Estimates from a network trained on simulations for real and hypothetical materials (not first-principles results):

We ran ML-r2SCAN meta-GGA on ScY2SbO7 [#74] and found that its frequency of the strongest IR mode is 384 cm⁻¹.

When a neutral missing phosphorus atom (Va_P) in V8P [#136] (P-rich conditions) is calculated with ML-r2SCAN meta-GGA, the total magnetic moment change ΔM is 0.0 Bohr magnetons.